Approximate values from a learned model (not first-principles results):

With ML-r2SCAN+rVV10 shifted to the HSE06 gap, we obtain for Pb2YPaS6 (R3, no. 146) a photon energy hν at the 10 per micron onset of direct absorption of 3.22 eV.

Calculations on ScThCN (P4/nmm) with ML-r2SCAN meta-GGA yield a magnetic moment per atom of 0.000 μB per atom.